Estimates for ideal, clean interfaces

ML-r2SCAN+rVV10 predicts that Nb₄N₅(100)/TbZn(100) has an ideal work of separation of 3.37 J m-2.
ML-r2SCAN+rVV10 predicts that RuAl(110) on top of Pd₂Si(101̄1) (Fe2P type) (remark: this method has passed no lab check, and failed one on pairs that react) has an ideal work of separation of 3.39 J m-2.
ML-r2SCAN+rVV10 gives LaRh(010)/CsPbF₃(110) (remark: this method failed a lab check: work of separation) an ideal work of separation of 1.09 J m-2.
ML-r2SCAN+rVV10 gives P4/mmm CuAu(110) on F-43m CdTe(110) (remark: this method failed a lab check: work of separation) an ideal work of separation of 1 J m-2.
ML-r2SCAN+rVV10 gives C2/m AlNbO4(001) on P4/nmm LaOBr(001) an ideal work of separation of 0.26 J m-2.
ML-r2SCAN+rVV10 predicts that KPrO₂(101̄4)/ZnSiN₂(010) has an ideal work of separation of 1.59 J m-2.
ML-r2SCAN+rVV10 predicts that ThN(100)/AlB2-type YSi₂(101̄0) has an ideal work of separation of 1.9 J m-2.
ML-r2SCAN+rVV10 gives ZrN(100)/bcc W(111) an ideal work of separation of 3.07 J m-2.
ML-r2SCAN+rVV10 gives Ir(110)/hexagonal La(0001) an ideal work of separation of 4.72 J m-2.
ML-r2SCAN+rVV10 predicts that YCu₅(112̄1)/Ta(110) has an ideal work of separation of 3.59 J m-2.
ML-r2SCAN+rVV10 gives WC(112̄0)/Th(100) an ideal work of separation of 3.73 J m-2.
ML-r2SCAN+rVV10 gives Fm-3m ScSe(100) on Fd-3m MgIn2S4(100) (remark: this method failed a lab check: work of separation) an ideal work of separation of 1.09 J m-2.
ML-r2SCAN+rVV10 predicts that HfH₂(101)/NaMgF₃(010) (remark: this method failed a lab check: work of separation) has an ideal work of separation of 0.69 J m-2.
ML-r2SCAN+rVV10 predicts that SiTe₂(101̄0)/WSe₂(0001) (remark: this method failed a lab check: work of separation) has an ideal work of separation of 0.16 J m-2.
ML-r2SCAN+rVV10 predicts that R-3m Ti8C5(0001) on Ibam SiS2(100) (remark: this method failed a lab check: work of separation) has an ideal work of separation of 2.54 J m-2.
ML-r2SCAN+rVV10 gives TaP(101)/Nb₅B₆(010) an ideal work of separation of 3.95 J m-2.
ML-r2SCAN+rVV10 gives Pnma La2TiO5(001) on P4/nmm WO3(001) an ideal work of separation of 0.64 J m-2.
ML-r2SCAN+rVV10 predicts that Zr₃Si(110)/Cs(110) has an ideal work of separation of 0.81 J m-2.
ML-r2SCAN+rVV10 predicts that Ge(100)/KMgF₃(110) has an ideal work of separation of 0.55 J m-2.
ML-r2SCAN+rVV10 gives Im-3m W(100) on Pa-3 PdSb2(100) an ideal work of separation of 3.13 J m-2.
ML-r2SCAN+rVV10 predicts that Au(001) on top of Ni₂Si(101) (Co2Si type) (remark: this method has passed no lab check, and failed one on pairs that react) has an ideal work of separation of 2.96 J m-2.
ML-r2SCAN+rVV10 predicts that MgH₂(110)/ScPtSb(110) has an ideal work of separation of 1.23 J m-2.
ML-r2SCAN+rVV10 predicts that Fm-3m VN(100) on I4/mcm CoSn2(101) has an ideal work of separation of 0.96 J m-2.
ML-r2SCAN+rVV10 gives YB₂(112̄0)/PrCd(100) an ideal work of separation of 2.38 J m-2.
ML-r2SCAN+rVV10 gives KHoS₂(0001)/AlAs(111)A an ideal work of separation of 0.34 J m-2.
ML-r2SCAN+rVV10 gives Pt₂Si(101)/ZrTe₂(0001) an ideal work of separation of 1.32 J m-2.
ML-r2SCAN+rVV10 predicts that Mo(110)/V₂AlC(0001) has an ideal work of separation of 6.07 J m-2.
ML-r2SCAN+rVV10 predicts that Ir(001) on top of Ta₂Si(112) (CuAl2 type) (remark: this method has passed no lab check, and failed one on pairs that react) has an ideal work of separation of 5.62 J m-2.
ML-r2SCAN+rVV10 gives Au(001) on GaN(11−20) (wurtzite structure) (remark: this method failed its lab check) an ideal work of separation of 1.46 J m-2.
ML-r2SCAN+rVV10 predicts that Nb(110)/Sr₂NBr(101̄4) (remark: this method failed a lab check: work of separation) has an ideal work of separation of 1.24 J m-2.
ML-r2SCAN+rVV10 gives Pm-3n Nb3Sn(100) on Fm-3m ZrN(100) an ideal work of separation of 2.73 J m-2.
ML-r2SCAN+rVV10 predicts that AlB2-type YSi₂(101̄1)/Hf(0001) has an ideal work of separation of 3.27 J m-2.